Learned estimates of DFT results for materials that may not exist

Calculations on the Ti$_3$Ir–AlAs(110) interface with ML-r²SCAN with HSE06 band edges (remark: this method failed a lab check) yield a barrier height Φ$_{Bn}$ of 0.64 eV.